Rough figures, taken from calculations and perturbed at random

monoclinic hafnia, S_{O}–Mg_{Hf} pair / approximate HSE / binding energy (positive if they attract) (between neutral defects): 3.61 eV